Mg4Sc2Au3 (C2/m)
functional: ML-DFT (r2SCAN)
free-carrier plasma frequency: 3.59 eV